A fitted model's guesses.

## Nb2O5 (space group C2/c), interstitial Nb, in the growth that favours it most
ML-r2SCAN with HSE06 band edges results
remark: further charges may be stable
formation energy with Fermi level in mid gap: -2.65 eV

## NpZn3As3 (space group R-3), Vac_Np defect, in the growth that favours it most
ML-r2SCAN with HSE06 band edges results
remark: further charges may be stable
formation energy with Fermi level in mid gap: 0.38 eV

## Gd(CN2)F (space group Cmcm), F_C defect, in the growth that favours it most
ML-r2SCAN with HSE06 band edges results
remark: further charges may be stable
formation energy with Fermi level in mid gap: 3.48 eV

## ordered AgGaSe0.5S1.5 (space group C2), Zn_Ga defect
an ML model of the study of a defect (r2SCAN, against HSE06's band edges, with one trapped carrier's self-interaction removed) results
remark: further charges may be stable
defect's formation energy in mid-gap, under the growth that favours it: 0.30 eV

## InAlN2 (space group P-4m2), F on N's site
an ML model of the study of a defect (r2SCAN, against HSE06's band edges) results
remark: further charges may be stable
defect's formation energy in mid-gap, under the growth that favours it: 0.64 eV

## ordered Mg0.25Cd0.75S (space group I-42m), N_S defect, in the growth that favours it most
ML-r2SCAN+rVV10 with HSE06 band edges results
remark: further charges may be stable
formation energy with Fermi level in mid gap: 2.84 eV

## ordered Ba0.75Sr0.25Hf0.25Ti0.75N2 (space group Cm), Se_N defect, in the growth that favours it most
ML-r2SCAN with HSE06 band edges results
remark: further charges may be stable
formation energy with Fermi level in mid gap: 1.46 eV

## SrMg2S3 (space group P-3m1), Mn_Mg defect, in the growth that favours it most
ML-r2SCAN with HSE06 band edges results
remark: further charges may be stable
formation energy with Fermi level in mid gap: -0.03 eV

## ordered Mg0.5Zn0.5Te (space group I-42d), F_Te defect, in the growth that favours it most
ML-r2SCAN+rVV10 with HSE06 band edges results
remark: further charges may be stable
formation energy with Fermi level in mid gap: 2.00 eV

## CaSi2O5 (space group Pbam), Vac_Ca defect, in the growth that favours it most
ML-r2SCAN with HSE06 band edges results
remark: further charges may be stable
formation energy with Fermi level in mid gap: 0.26 eV

## KCu4AsS4 (space group P21), Sr_K defect, in the growth that favours it most
ML-r2SCAN with HSE06 band edges results
remark: further charges may be stable
formation energy with Fermi level in mid gap: 0.89 eV

## GeP (space group C2/m), N_P defect, in the growth that favours it most
ML-r2SCAN+rVV10 with HSE06 band edges results
remark: further charges may be stable
formation energy with Fermi level in mid gap: 1.61 eV

## AlF3 (space group P4/nmm), Mg_Al defect, in the growth that favours it most
ML-r2SCAN with HSE06 band edges results
remark: further charges may be stable
formation energy with Fermi level in mid gap: -0.85 eV

## Sr2Ca3V3O13 (space group P1), Va_O defect, in the growth that favours it most
ML-r2SCAN with HSE06 band edges results
remark: further charges may be stable
formation energy with Fermi level in mid gap: 0.04 eV

## LuCu2InTe4 (space group I-4), Sn_In defect, in the growth that favours it most
ML-r2SCAN+rVV10 with HSE06 band edges results
remark: further charges may be stable
formation energy with Fermi level in mid gap: 0.66 eV

## ZnGa4As4S (space group Imm2), N_S defect, in the growth that favours it most
ML-r2SCAN+rVV10 with HSE06 band edges results
remark: further charges may be stable
formation energy with Fermi level in mid gap: 0.88 eV